the cesium manganese oxide Cs<sub>3</sub>MnO<sub>3</sub> (P2<sub>1</sub>/c) was studied in ML-r²SCAN+U, where its energy separation to the next conduction band of the same spin equals 0.0 eV.
ZnNiB2F10 (F-43m) was studied in ML-r²SCAN, where its energy separation to the next conduction band of the same spin equals 0.0 eV.
Within ML-r²SCAN+U, Fe<sub>2</sub>LaSrBaO<sub>6</sub>F (P4/nmm) is found to have an energy separation to the next conduction band of the same spin of 0.0 eV.
Within ML-r²SCAN+U, the zinc molybdenum platinum fluoride ZnMoPtF<sub>10</sub> (P1) is found to have an energy separation to the next conduction band of the same spin of 0.5 eV.